Compound & Space group & Functional & Remark & Result \\
\hline
orthorhombic Ba2La5Y10Mg3Si5 & Pmma & ML-r²SCAN & - & E_f -0.39 eV per atom \\
BaSO4 (001) (baryte structure) with a Sn (100) overlayer & - & ML-r2SCAN+rVV10 with HSE06 band edges & - & n-type Schottky barrier 4.18 eV \\
R-3m Ba3Nb2O8 (0001)/Pm-3m BaSnO3 (100) interface & - & ML-r2SCAN+rVV10 & this method failed a lab check & work of separation (WoS) 1.22 J/m2 \\
monoclinic Cu2In2Te3O & C2 & ML-r2SCAN and r2SCAN+rVV10 & - & electronic dielectric constant 11.7 \\